Surrogate-model predictions

With ML-HSE06, we obtain for substitutional Lu on the Hf sublattice next to P in place of one Hf atom in monoclinic HfO2 in P21/c a defect-pair binding energy for Lu_Hf(+1) + P_Hf(+1) → Lu_Hf–P_Hf(+2) of 0.63 eV.